Surrogate-model predictions

Calculations on an In(110)/NbTe2(20-1) stack with ML-r2SCAN+rVV10 yield an interfacial work of separation of 0.61 J/m².
With ML-r2SCAN+rVV10, we obtain for R-3m NaHoS2(10-11) on R-3m RbYS2(11-20) an interfacial work of separation of 0.78 J/m².
Calculations on a CuBSe2(101)/HfSe3(001) stack with ML-r2SCAN+rVV10 yield an interfacial work of separation of 0.42 J/m².
Calculations on a Hf2N2S(0001)/Li2O(111) stack with ML-r2SCAN+rVV10 yield an interfacial work of separation of 0.43 J/m².
Calculations on a NbP(001)/Ta(110) stack with ML-r2SCAN+rVV10 yield an interfacial work of separation of 4.9 J/m².
With ML-r2SCAN+rVV10, we obtain for Cmcm ZrSi2(010) on P3121 Te(10-10) (remark: this method failed a lab check: work of separation) an interfacial work of separation of 2.34 J/m².
Calculations on a Cu2SiSe3(010)/ScNiBi(110) stack with ML-r2SCAN+rVV10 yield an interfacial work of separation of 1.41 J/m².
Calculations on a KMnF3(111)/FeAs2(001) stack with ML-r2SCAN+rVV10 yield an interfacial work of separation of 0.97 J/m².